Surrogate-model predictions for possibly hypothetical materials (not simulated directly):

ML-r2SCAN+rVV10 run on C6H16BrN in P21, No. 4 finished: hole mass = 11 m_0
ML-r2SCAN+rVV10 run on CuSb2O(BO3)2 in P63/m, No. 176 finished: shear modulus G = 25 GPa
ML-DFT-r2SCAN run on Na2MoO4 in Fd-3m, (311) surface finished: surface formation energy = 0.6 J/m2
ML-r2SCAN+rVV10 with HSE06 band edges run on monolayer PtS2 on As(0001) (remark: this method failed a lab check) finished: ΦBn = 0.4 eV
ML-HSE06 on a learned potential's paths run on ordered Mg0.5Cd0.5S in R3m, No. 160, Mg interstitial migration, ion charge: 2, path: the easiest finished: diffusion barrier = 1.0 eV
ML-DFT-r2SCAN run on amorphous SiO2/HfO2 stack with an oxide layer whose cations are 50% lutetium and 50% zirconium (remark: a learned potential made the glass; this method failed a lab check; the HfO2 is largely crystalline) finished: Vth change = -0.14 V
ML-DFT-HSE06 run on KCuF8 in P4/nmm, No. 129 finished: estimated Eg = 2.3 eV
ML-DFT-r2SCAN run on KTi2Ru2O in P4/nmm, No. 129 finished: formation energy = -1.1 eV per atom